cubic TiTc(110) on rhombohedral B6P(0001) / ML-r2SCAN+rVV10 with HSE06 band edges (remark: this method failed a lab check) / n-type SBH: 1.14 eV
P63mc Ru7B3(0001) on R-3m Bi2Te2Se(0001) / ML-r2SCAN+rVV10 with HSE06 band edges (remark: this method failed a lab check) / n-type SBH: -0.62 eV
cubic ZrN(100) on cubic SiGe(110) / ML-r2SCAN+rVV10 with HSE06 band edges (remark: this method failed a lab check) / n-type SBH: 1.15 eV
hexagonal RhTe(10-11) on HfO2(100) (Pca21), fit 2 / ML-r2SCAN+rVV10 with HSE06 band edges (remark: this method failed a lab check) / n-type SBH: 2.13 eV
rhombohedral HgIn(01-12) on cubic MgO(100), fit 2 / ML-r2SCAN+rVV10 with HSE06 band edges (remark: this method failed a lab check) / n-type SBH: 3.70 eV
cubic YB12(110) on rhombohedral RbLuS2(10-14) / ML-r2SCAN+rVV10 with HSE06 band edges (remark: this method failed a lab check) / n-type SBH: 1.04 eV
cubic Al(110) on monoclinic Li3TaO4(010) / ML-r2SCAN+rVV10 with HSE06 band edges (remark: this method failed a lab check) / n-type SBH: 1.14 eV
tetragonal Mo2B(001) on cubic RbI(110), fit 3 / ML-r2SCAN+rVV10 with HSE06 band edges (remark: this method failed a lab check) / n-type SBH: 0.93 eV
rhombohedral PdCoO2(0001) on cubic IrSb3(110) / ML-r2SCAN+rVV10 with HSE06 band edges (remark: this method failed a lab check) / n-type SBH: 0.78 eV
hexagonal WC(10-10) on cubic YN(100) / ML-r2SCAN+rVV10 with HSE06 band edges (remark: this method failed a lab check) / n-type SBH: 0.52 eV
P6/mmm TaB2(0001) on P31c Si3N4(10-10) / ML-r2SCAN+rVV10 with HSE06 band edges (remark: this method failed a lab check) / n-type SBH: 3.82 eV
tetragonal FeNi(101) on cubic RbCl(100) / ML-r2SCAN+rVV10 with HSE06 band edges (remark: this method failed a lab check) / n-type SBH: 2.05 eV